# Output of a DFT surrogate for materials that may not exist

ML-r2SCAN + spin-orbit coupling predicts that Ge6H6BFO2 (P21/c) has a valence spin splitting coefficient α of 0.0000 eV Å.
ML-r²SCAN predicts that ordered In0.25Ga0.75N (#8) has a widest phonon gap of 93 cm-1.